Estimated by a model fitted to DFT

cubic silver phosphate (100)/cubic cobalt(II) oxide (100) interface | estimated r2SCAN+rVV10 | work of separation: 1.18 J/m²
α-Pa (101)/hexagonal nickel nitride (11-21) interface | estimated r2SCAN+rVV10 | work of separation: 6.51 J/m²
Pm-3m NdHg(110) on Fm-3m Co(100) | estimated r2SCAN+rVV10 | work of separation: 2.94 J/m²
tetragonal VNi3 (001)/bcc chromium (100) interface | estimated r2SCAN+rVV10 | work of separation: 4.36 J/m²
tetragonal lead titanate (100)/rhombohedral NaInS2 (10-14) interface | estimated r2SCAN+rVV10 | work of separation: 1.18 J/m²
rhombohedral aluminum fluoride (10-14)/cubic potassium hexachlorostannate (110) interface | estimated r2SCAN+rVV10 | work of separation: 0.65 J/m²
RuAl(110) on NiSi(210) (MnP structure) | estimated r2SCAN+rVV10 (remark: this method has passed no lab check, and failed one on pairs that react) | work of separation: 3.74 J/m²
orthorhombic hafnium disilicide (010)/trigonal Sb2Te (0001) interface | estimated r2SCAN+rVV10 | work of separation: 1.43 J/m²
AuCu3-type TmIn3 (110)/cubic scandium monoselenide (100) interface | estimated r2SCAN+rVV10 | work of separation: 1.13 J/m²
tetragonal silver aluminum selenide (101)/cubic sodium bromide (110) interface | estimated r2SCAN+rVV10 | work of separation: 0.37 J/m²
fcc silver (110)/tetragonal PdHg (111) interface | estimated r2SCAN+rVV10 | work of separation: 2.35 J/m²
interface between chromium (110) and Sn-ended titanium tin carbide (0001) (211 MAX type) | estimated r2SCAN+rVV10 (remark: this method has passed no lab check, and failed one on pairs that react) | work of separation: 3.1 J/m²
Im-3m Na(100) on Aem2 Bi2TeO5(100) | estimated r2SCAN+rVV10 (remark: this method failed a lab check: work of separation) | work of separation: 0.66 J/m²
hexagonal Ti2InN (0001)/rhombohedral LaCuO2 (11-20) interface | estimated r2SCAN+rVV10 (remark: this method failed a lab check: work of separation) | work of separation: 2.13 J/m²
P63/mmc Ru(0001) on Fm-3m RbI(100) | estimated r2SCAN+rVV10 (remark: this method failed a lab check: work of separation) | work of separation: 0.6 J/m²
MAX-phase V2GaC (0001)/hexagonal niobium nitride (10-10) interface | estimated r2SCAN+rVV10 | work of separation: 4.79 J/m²
hexagonal ruthenium (10-11)/orthorhombic Fe3Al2Si4 (010) interface | estimated r2SCAN+rVV10 | work of separation: 4.6 J/m²
anti-ThCr2Si2-type Gd2BiO2 (101)/D03 triiron silicide (111) interface | estimated r2SCAN+rVV10 | work of separation: 2.49 J/m²
tetragonal niobium phosphide (103)/bcc vanadium (110) interface | estimated r2SCAN+rVV10 | work of separation: 4.62 J/m²
rhombohedral CuRhO2 (10-14)/cubic sodium fluoride (100) interface | estimated r2SCAN+rVV10 | work of separation: 0.33 J/m²
hexagonal Zr3Al3C5 (0001)/trigonal IrGe4 (10-11) interface | estimated r2SCAN+rVV10 | work of separation: 2.1 J/m²
orthorhombic Sr3Sn2O7 (100)/orthorhombic silicon disulfide (010) interface | estimated r2SCAN+rVV10 | work of separation: 0.31 J/m²
monoclinic Ni3Sn4 (20-1)/monoclinic niobium triselenide (001) interface | estimated r2SCAN+rVV10 | work of separation: 0.93 J/m²
cubic copper niobium selenide (100)/cubic aluminum arsenide (100) interface | estimated r2SCAN+rVV10 | work of separation: 1.2 J/m²